Surrogate-model predictions

Task: estimate the ML-r²SCAN+rVV10 result for P-421m AgYTe2(001) on Fm-3m KCl(100).
Answer: work per unit area to separate the interface into two free surfaces 0.24 J m⁻²

Q: What does ML-r²SCAN+rVV10 give for the orthorhombic perovskite-type NaTaO3 (010)–Rh (001) interface (remark: this method failed a lab check: a work of adhesion's change between two substrates)?
A: The reversible work per unit area to separate the interface into two free surfaces is 0.89 J m⁻².